Surrogate-model predictions

Within surrogate r2SCAN, the interstitial Cr atom, q = 0 in zinc-blende ZnSe is found to have a hopping barrier for long-range diffusion of 0.61 eV. Within estimated HSE06, interstitial beryllium paired with interstitial beryllium in cubic Sc2O3 (Ia-3) is found to have a binding energy (positive if they attract) (Be_i(+2) + Be_i(+2) → Be_i–Be_i(+4)) of -0.86 eV. Within ML-HSE06, an extra H atom between lattice sites and one N atom in an interstitial position side by side in 2H-MoS2 is found to have a binding energy (positive if they attract) (between neutral defects) of 2.32 eV. An In_Hf substitution paired with niobium substituting for hafnium in monoclinic HfO2 was studied in surrogate HSE06, where its binding energy with pair and constituents neutral equals 3.52 eV. B(i) carrying total charge +3 in β-Si3N4 was studied in estimated HSE06, where its migration barrier equals 0.71 eV. Within surrogate HSE06, a vacancy on the C site beside Se on the Si site in 4H-SiC (P63mc) (remark: shallow levels aren't counted) is found to have a transition level above valence band (+2/+1) of 1.2 eV. A nearest-neighbor pair of an Y atom occupying a Ga site and C replacing a Ga atom in wurtzite GaN was studied in ML-HSE06, where its binding energy for C_Ga(+1) + Y_Ga(0) + e⁻ → C_Ga–Y_Ga(0) equals 0.75 eV. Within estimated HSE06, a single Ti atom replacing C and a single F interstitial on neighbouring sites in diamond is found to have a neutral-state association energy of 2.92 eV. A complex of B at a Si site and a W atom occupying a Hf site in HfSiO4 (I41/amd) was studied in ML-predicted HSE06, where its binding energy for B_Si(-1) + W_Hf(-4) → B_Si–W_Hf(-5) equals -1.2 eV. Within ML-estimated HSE06, the Ca_Ga-V_In pair in In0.5Ga0.5As, with In and Ga in alternate (001) planes (the real alloy is mostly random) is found to have a neutral-state association energy of 1.05 eV. Within surrogate r2SCAN, Nb on Cd moving with a neighbouring V_Cd carrying total charge -2 in CdTe (F-43m) (zinc-blende) is found to have an energy barrier for diffusion (excluding formation) of 1.4 eV. Within ML-HSE06, Be in place of one Al atom next to an Al interstitial in alpha-Al2O3 (R-3c) is found to have an energy gain upon Be_Al(-1) + Al_i(0) → Be_Al–Al_i(-1) of 1.64 eV. Interstitial Mn paired with a N_i interstitial in bulk 2H-WS2 was studied in estimated HSE06 (remark: shallow levels aren't counted), where its thermodynamic +1/0 level above the valence band equals 0.95 eV. Within ML-estimated HSE06, As on the O sublattice as a nearest neighbour of Cu at an interstitial site in alpha-quartz SiO2 (P3221) is found to have a binding energy for As_O(-1) + Cu_i(-1) → As_O–Cu_i(-2) of 0.34 eV. Within ML-predicted HSE06, Ga(i) in the +3 charge state in ZnTe (F-43m) (zinc-blende) is found to have an activation energy for migration of 1.11 eV. Within estimated HSE06, the Re-on-Zr substitution adjacent to N on the O sublattice in HfZrO4 (Pc) (an ordered alloy) (remark: shallow levels aren't counted) is found to have a +6/+2 ionization level above the VBM of 1.19 eV.